Task: estimate the ML-HSE06 + spin-orbit coupling result for Hg0.6875Cd0.3125Te/Cd0.9375Mg0.0625Te on CdTe(001) (remark: this method failed a lab check).
Answer: VBO (Hg0.6875Cd0.3125Te relative to Cd0.9375Mg0.0625Te) 0.37 eV

Task: estimate the ML-HSE06 + spin-orbit coupling result for InAs0.1875P0.6875Sb0.125/Hg0.625Cd0.375S on InP(001) (remark: this method failed a lab check).
Answer: VBO (InAs0.1875P0.6875Sb0.125 relative to Hg0.625Cd0.375S) 0.76 eV

Q: What does ML-HSE06 + spin-orbit coupling give for Ge/In0.3125Ga0.6875As0.6875Sb0.3125 on Ge(001) (remark: this method failed a lab check)?
A: The VBO (Ge relative to In0.3125Ga0.6875As0.6875Sb0.3125) is -0.01 eV.

Q: What does ML-HSE06 + spin-orbit coupling give for the ZnxCd1−xSe (x = 0.1875)–Hg0.0625Zn0.125Cd0.8125Se heterointerface, coherently strained to (001)-oriented AlSb (remark: this method failed a lab check)?
A: The VBO (Zn0.1875Cd0.8125Se relative to Hg0.0625Zn0.125Cd0.8125Se) is -0.01 eV.

Q: What does ML-HSE06 + spin-orbit coupling give for the InxGa1−xAs (x = 0.9375)–ZnxCd1−xTe (x = 0.75) heterointerface, coherently strained to (001)-oriented GaSb (remark: this method failed a lab check)?
A: The VBO (In0.9375Ga0.0625As relative to Zn0.75Cd0.25Te) is 0.06 eV.

Task: estimate the ML-HSE06 + spin-orbit coupling result for Al0.1875In0.8125Sb/AlAs0.3125P0.6875 on GaP(001) (remark: this method failed a lab check).
Answer: VBO (Al0.1875In0.8125Sb relative to AlAs0.3125P0.6875) 2.18 eV

Task: estimate the ML-HSE06 + spin-orbit coupling result for the In0.875Ga0.125As0.125P0.875–InxGa1−xP (x = 0.9375) heterointerface, coherently strained to (001)-oriented InP (remark: this method failed a lab check).
Answer: VBO (In0.875Ga0.125As0.125P0.875 relative to In0.9375Ga0.0625P) 0.07 eV

Task: estimate the ML-HSE06 + spin-orbit coupling result for the Ir1−xGax (x = 0.1875)–AlAs1−xSbx (x = 0.1875) heterointerface, coherently strained to (001)-oriented Si0.875Ge0.125 (remark: this method failed a lab check).
Answer: VBO (Ir0.8125Ga0.1875 relative to AlAs0.8125Sb0.1875) -0.10 eV

Q: What does ML-HSE06 + spin-orbit coupling give for the GaAs1−xSbx (x = 0.4375)–Al0.75Ga0.25As0.875P0.125 heterointerface, coherently strained to (001)-oriented Al0.75Ga0.25As (remark: this method failed a lab check)?
A: The VBO (GaAs0.5625Sb0.4375 relative to Al0.75Ga0.25As0.875P0.125) is 1.09 eV.

Task: estimate the ML-HSE06 + spin-orbit coupling result for the GaAs0.375P0.25Sb0.375–InxAl1−xAs (x = 0.625) heterointerface, coherently strained to (001)-oriented GaAs (remark: this method failed a lab check).
Answer: VBO (GaAs0.375P0.25Sb0.375 relative to In0.625Al0.375As) 0.41 eV

Task: estimate the ML-HSE06 + spin-orbit coupling result for the InP–In0.1875Ga0.8125As0.5Sb0.5 heterointerface, coherently strained to (001)-oriented In0.25Ga0.75As (remark: this method failed a lab check).
Answer: VBO (InP relative to In0.1875Ga0.8125As0.5Sb0.5) -0.95 eV

Task: estimate the ML-HSE06 + spin-orbit coupling result for the Al0.625Ga0.375As0.125P0.875–In0.3125Ga0.6875As0.9375P0.0625 heterointerface, coherently strained to (001)-oriented InP (remark: this method failed a lab check).
Answer: VBO (Al0.625Ga0.375As0.125P0.875 relative to In0.3125Ga0.6875As0.9375P0.0625) -0.40 eV

Task: estimate the ML-HSE06 + spin-orbit coupling result for the GaAs1−xSbx (x = 0.125)–AlxGa1−xAs (x = 0.9375) heterointerface, coherently strained to (001)-oriented In0.25Al0.75As (remark: this method failed a lab check).
Answer: VBO (GaAs0.875Sb0.125 relative to Al0.9375Ga0.0625As) 0.66 eV

Q: What does ML-HSE06 + spin-orbit coupling give for ZnTe/Ge on In0.5Al0.5As(001) (remark: this method failed a lab check)?
A: The VBO (ZnTe relative to Ge) is -0.59 eV.

Q: What does ML-HSE06 + spin-orbit coupling give for In0.875Ga0.125P/In0.5Ga0.5As on InP0.9375Sb0.0625(110) (remark: this method failed a lab check)?
A: The VBO (In0.875Ga0.125P relative to In0.5Ga0.5As) is -0.40 eV.

Q: What does ML-HSE06 + spin-orbit coupling give for the In0.25Al0.75As0.6875P0.3125–Ge heterointerface, coherently strained to (110)-oriented GaAs (remark: this method failed a lab check)?
A: The VBO (In0.25Al0.75As0.6875P0.3125 relative to Ge) is -1.11 eV.

Q: What does ML-HSE06 + spin-orbit coupling give for GaSb/InP0.5Sb0.5 on InAs(001) (remark: this method failed a lab check)?
A: The VBO (GaSb relative to InP0.5Sb0.5) is 0.30 eV.

Q: What does ML-HSE06 + spin-orbit coupling give for the AlxGa1−xSb (x = 0.75)–ZnS heterointerface, coherently strained to (110)-oriented Zn0.52Cd0.48Se (remark: this method failed a lab check)?
A: The VBO (Al0.75Ga0.25Sb relative to ZnS) is 1.81 eV.

Q: What does ML-HSE06 + spin-orbit coupling give for In0.25Al0.75N/HgS on In0.1875Al0.8125N(0001) (remark: this method failed a lab check)?
A: The VBO (In0.25Al0.75N relative to HgS) is -0.60 eV.

Task: estimate the ML-HSE06 + spin-orbit coupling result for the Al0.6875Ga0.3125As0.5Sb0.5–InAs1−xPx (x = 0.375) heterointerface, coherently strained to (001)-oriented InAs (remark: this method failed a lab check).
Answer: VBO (Al0.6875Ga0.3125As0.5Sb0.5 relative to InAs0.625P0.375) 0.26 eV

Q: What does ML-HSE06 + spin-orbit coupling give for the HgxMg1−xSe (x = 0.625)–InxAl1−xP (x = 0.875) heterointerface, coherently strained to (110)-oriented InP (remark: this method failed a lab check)?
A: The VBO (Hg0.625Mg0.375Se relative to In0.875Al0.125P) is -0.03 eV.

Task: estimate the ML-HSE06 + spin-orbit coupling result for the In0.625Al0.25Ga0.125As–GaAs1−xSbx (x = 0.5625) heterointerface, coherently strained to (110)-oriented GaAs (remark: this method failed a lab check).
Answer: VBO (In0.625Al0.25Ga0.125As relative to GaAs0.4375Sb0.5625) -0.60 eV

Task: estimate the ML-HSE06 + spin-orbit coupling result for AlP0.6875Sb0.3125/Al0.3125Ga0.6875As0.1875P0.8125 on GaAs(001) (remark: this method failed a lab check).
Answer: VBO (AlP0.6875Sb0.3125 relative to Al0.3125Ga0.6875As0.1875P0.8125) 0.25 eV

Q: What does ML-HSE06 + spin-orbit coupling give for the GaP1−xSbx (x = 0.625)–InxAl1−xAs (x = 0.375) heterointerface, coherently strained to (001)-oriented GaAs (remark: this method failed a lab check)?
A: The VBO (GaP0.375Sb0.625 relative to In0.375Al0.625As) is 0.85 eV.

Task: estimate the ML-HSE06 + spin-orbit coupling result for the In0.1875Al0.6875Ga0.125As–In0.125Al0.125Ga0.75P heterointerface, coherently strained to (110)-oriented GaAs (remark: this method failed a lab check).
Answer: VBO (In0.1875Al0.6875Ga0.125As relative to In0.125Al0.125Ga0.75P) 0.16 eV

Task: estimate the ML-HSE06 + spin-orbit coupling result for the InxAl1−xAs (x = 0.625)–AlAs1−xSbx (x = 0.6875) heterointerface, coherently strained to (110)-oriented In0.2Ga0.8As (remark: this method failed a lab check).
Answer: VBO (In0.625Al0.375As relative to AlAs0.3125Sb0.6875) -0.40 eV

Q: What does ML-HSE06 + spin-orbit coupling give for ZnS0.0625Se0.875Te0.0625/In0.125Al0.5625Ga0.3125As0.75P0.25 on GaAs(001) (remark: this method failed a lab check)?
A: The VBO (ZnS0.0625Se0.875Te0.0625 relative to In0.125Al0.5625Ga0.3125As0.75P0.25) is -0.44 eV.

Q: What does ML-HSE06 + spin-orbit coupling give for the InAs–AlAs1−xSbx (x = 0.375) heterointerface, coherently strained to (110)-oriented InP (remark: this method failed a lab check)?
A: The VBO (InAs relative to AlAs0.625Sb0.375) is 0.26 eV.

Q: What does ML-HSE06 + spin-orbit coupling give for ZnS/AlAs on InSb(001) (remark: this method failed a lab check)?
A: The VBO (ZnS relative to AlAs) is -0.60 eV.

Task: estimate the ML-HSE06 + spin-orbit coupling result for the InxAl1−xP (x = 0.5625)–InAs1−xPx (x = 0.6875) heterointerface, coherently strained to (001)-oriented InP (remark: this method failed a lab check).
Answer: VBO (In0.5625Al0.4375P relative to InAs0.3125P0.6875) -0.28 eV

Q: What does ML-HSE06 + spin-orbit coupling give for the Al0.0625Ga0.9375As0.5625Sb0.4375–In0.25Ga0.75As0.125Sb0.875 heterointerface, coherently strained to (001)-oriented GaAs (remark: this method failed a lab check)?
A: The VBO (Al0.0625Ga0.9375As0.5625Sb0.4375 relative to In0.25Ga0.75As0.125Sb0.875) is -0.58 eV.

Q: What does ML-HSE06 + spin-orbit coupling give for Zn0.6875Cd0.3125Se/In0.1875Ga0.8125P on GaAs(001) (remark: this method failed a lab check)?
A: The VBO (Zn0.6875Cd0.3125Se relative to In0.1875Ga0.8125P) is -0.39 eV.